formula  symmetry  system  functional  workfunction [eV]
AuSn3  I4/mmm  (116) surface  ML-DFT-r2SCAN  4.22
CaZr2Si (102)  Pmmn  -  ML-DFT-r2SCAN  3.24
GaB2 (110)  Pmmn  -  ML-DFT-r2SCAN  4.50
TiW7 (201)  P4/mmm  -  ML-DFT-r2SCAN  4.22
Ba3Sn2  P4/mbm  (101) surface  ML-DFT-r2SCAN  2.40
FeNi2B3  Cmcm  (021) surface  ML-DFT-r2SCAN  5.05
CaRhGa (031)  Imma  -  ML-DFT-r2SCAN  3.17
YIr3Sn2 (11-21)  P6/mmm  -  ML-DFT-r2SCAN  4.50